| crystal | space group | functional | electronic density of states at the Fermi level N(EF) [per eV per atom] |
|---|---|---|---|
| Ti4Mn4SnGe3 | C2/c, no. 15 | ML-r2SCAN meta-GGA | 0.56 |
| Mn7Ge4 | P63/mmc, no. 194 | ML-r2SCAN meta-GGA | 0.47 |